Estimates for ideal, clean interfaces

cubic GaAs(100) grown on tetragonal TmOI(001) was studied in ML-estimated r2SCAN+rVV10, where its work of separation equals 0.38 J/m². Within ML-estimated r2SCAN+rVV10, P-3m1 Co2AlSi2(11-20) on Pnma SrRuO3(100) is found to have a work of separation of 2.22 J/m². Pm-3m AuZn(110) on C2/m Ta2Te3(20-1) was studied in ML-estimated r2SCAN+rVV10, where its work of separation equals 0.69 J/m². Within ML-estimated r2SCAN+rVV10, Pbcm PbO(100) on I-42d CuBSe2(110) is found to have a work of separation of 0.3 J/m². Within ML-estimated r2SCAN+rVV10, Y(0001)/Ti-terminated 211 MAX-type Ti₂SC(0001) (remark: this method has passed no lab check, and failed one on pairs that react) is found to have a work of separation of 2.91 J/m². fcc Pt(111) grown on wurtz-stannite AgCd₂GaS₄(100) was studied in ML-estimated r2SCAN+rVV10 (remark: this method failed a lab check: work of separation), where its work of separation equals 1.55 J/m². La(111)/TiO₂(001) (anatase type) was studied in ML-estimated r2SCAN+rVV10 (remark: this method failed a lab check: a work of adhesion's change between two substrates), where its work of separation equals 2.14 J/m². Within ML-estimated r2SCAN+rVV10, hexagonal Mg(0001) grown on tetragonal PaAs₂(001) is found to have a work of separation of 1.32 J/m². Within ML-estimated r2SCAN+rVV10, cubic Li₃Sb(110) grown on chalcopyrite AgAlTe₂(101) is found to have a work of separation of 0.64 J/m². fcc Ag(110) grown on cubic VN(100) was studied in ML-estimated r2SCAN+rVV10, where its work of separation equals 1.4 J/m². orthorhombic Ti₉Se₂(100) grown on HfO₂(001) [Pbca] was studied in ML-estimated r2SCAN+rVV10 (remark: this method failed a lab check: work of separation), where its work of separation equals 2.7 J/m². Within ML-estimated r2SCAN+rVV10, Pm-3m TmAu(110) on I4/mmm Pr2O2Te(101) (remark: this method failed a lab check: work of separation) is found to have a work of separation of 1.1 J/m². P6/mmm YSi2(11-20) on Im-3m Cr(110) was studied in ML-estimated r2SCAN+rVV10, where its work of separation equals 2.95 J/m². Within ML-estimated r2SCAN+rVV10, cementite-type Cr₃C(001) grown on tetragonal ZrSiSe(001) is found to have a work of separation of 2.25 J/m². D03 LaMg₃(111) grown on anti-Ruddlesden-Popper Ca₄P₂O(001) was studied in ML-estimated r2SCAN+rVV10 (remark: this method failed a lab check: work of separation), where its work of separation equals 1.14 J/m². aragonite-type LaBO₃(011) grown on cubic MgAl₂O₄(111) was studied in ML-estimated r2SCAN+rVV10, where its work of separation equals 2.87 J/m². Within ML-estimated r2SCAN+rVV10, orthorhombic TiGe₂(010) grown on tetragonal Sn(100) is found to have a work of separation of 1.3 J/m². orthorhombic YGe₃(021) grown on rocksaline MgMoN₂(101̄2) was studied in ML-estimated r2SCAN+rVV10 (remark: this method failed a lab check: work of separation), where its work of separation equals 1.78 J/m². cubic CoSi(110) grown on rhombohedral RbHoO₂(0001) was studied in ML-estimated r2SCAN+rVV10 (remark: this method failed a lab check: work of separation), where its work of separation equals 0.5 J/m². P-62m SrP(10-10) on Cmc21 BaZnF4(010) was studied in ML-estimated r2SCAN+rVV10, where its work of separation equals 0.94 J/m². cubic MgPd(110) grown on tetragonal Ni₃P(100) was studied in ML-estimated r2SCAN+rVV10, where its work of separation equals 2.76 J/m². Within ML-estimated r2SCAN+rVV10, monoclinic TaSb₂(101̄) grown on tetragonal SrS₂(100) (remark: this method failed a lab check: work of separation) is found to have a work of separation of 0.6 J/m². hexagonal Pd₂Si(0001) grown on hexagonal LaGa₂(0001) was studied in ML-estimated r2SCAN+rVV10, where its work of separation equals 2.68 J/m². Within ML-estimated r2SCAN+rVV10, cubic Mo₃Ge(100) grown on cubic CsHgF₃(100) (remark: this method failed a lab check: work of separation) is found to have a work of separation of 3.17 J/m². Within ML-estimated r2SCAN+rVV10, Cmcm LaRh(010) on Fm-3m Mg2Sn(110) (remark: this method failed a lab check: work of separation) is found to have a work of separation of 1.4 J/m². Within ML-estimated r2SCAN+rVV10, rhombohedral CaCN₂(112̄0) grown on rhombohedral MgCN₂(011̄2) is found to have a work of separation of 0.64 J/m². P63/mmc ScAl3C3(0001) on I41/amd HfSiO4(100) was studied in ML-estimated r2SCAN+rVV10, where its work of separation equals 1.86 J/m². Pd(111)/rock salt-type TiC(001) was studied in ML-estimated r2SCAN+rVV10 (remark: this method has passed no lab check, and failed one on pairs that react), where its work of separation equals 3.02 J/m². Within ML-estimated r2SCAN+rVV10, monoclinic Ti₈Se₃(001) grown on fluorite CaF₂(110) (remark: this method failed a lab check: work of separation) is found to have a work of separation of 0.95 J/m². Within ML-estimated r2SCAN+rVV10, cubic Sc₃InN(100) grown on cubic ZrC(100) is found to have a work of separation of 2.26 J/m². cubic CdSe(100) grown on tetragonal BiOBr(001) was studied in ML-estimated r2SCAN+rVV10, where its work of separation equals 0.21 J/m². rhombohedral Bi₄Se₃(0001) grown on hexagonal ZnS(101̄0) was studied in ML-estimated r2SCAN+rVV10 (remark: this method failed a lab check: work of separation), where its work of separation equals 0.34 J/m².